Task: estimate the ML-r2SCAN+rVV10 result for Ra2La7N3O6 (Pmma).
Answer: density ρ 7.4 g cm⁻³

Q: What does ML-r²SCAN give for CaMgSiO4 (Pnma) (300 K)?
A: The median group velocity of heat-carrying phonons is 4.1 km/s.

Q: What does ML-r²SCAN give for BeFeIrGe (Cmmm)?
A: The reflectivity at the bottom of the spectral dip is 45 %.

Q: What does ML-r2SCAN with HSE06 band edges give for interstitial H in Ga2O3 (C2/m) (in the growth that favours it most) (remark: further charges may be stable)?
A: The charge-state -1 formation energy (EF at the VB maximum) is 6.3 eV.

Task: estimate the ML-r²SCAN result for CaDyZn17 (R3m).
Answer: σ_abs/V for a small spherical nanoparticle in water at λ = 700–1350 nm 4.0 μm²/μm³

Task: estimate the ML-HSE result for Ca12Mg7TcO32 (P1).
Answer: estimated smallest direct band-gap energy Eg,dir 1.9 eV

Q: What does ML-r²SCAN give for Y5In6Ga2Pd5 (P4/mmm)?
A: The atomisation energy per atom is 4.2 eV/atom.

Task: estimate the ML-r²SCAN result for CuV3O9 (C2221) (300 K).
Answer: lattice thermal conductivity κl in the c direction 2.1 W/mK

Task: estimate the ML-r²SCAN result for Cs10Mg2Zn3H30 (Fm-3m).
Answer: estimated volume deformation potential of the band gap aV 0.2 eV

Q: What does ML-r²SCAN give for NpSb (Pm-3m)?
A: The bandgap calculated with spin–orbit coupling (SOC) is 0.0 eV.

Task: estimate the ML-r²SCAN result for NaAlSiO4 (P21/m).
Answer: constant-volume specific heat (Cv, 298 K) 0.81 J/g·K

Task: estimate the ML-r²SCAN result for Ca3Ru3Si2 (Cmcm).
Answer: imaginary part of the interband dielectric function at 1 eV 28